- Sc2S3 (Fddd), (010) surface: an ML model of the study of adsorption in HSE06+D4 (starting from r²SCAN's structures) chlorine adsorption energy E_ads at the HSE06-D4 level -0.23 eV